compound, theory, remark, work of adhesion (W_ad) [J m⁻²]
bilayer HfTeSe, ML-r2SCAN+rVV10, this method failed a lab check, 0.29